Estimated by a model fitted to DFT

At the surrogate r2SCAN+rVV10 level, NbRh3 (110)/Mo (110) shows an ideal work of separation of 5 J m⁻².

At the surrogate r2SCAN+rVV10 level, Ni3Si (110)/RbN3 (112) (remark: this method failed a lab check: work of separation) shows an ideal work of separation of 1 J m⁻².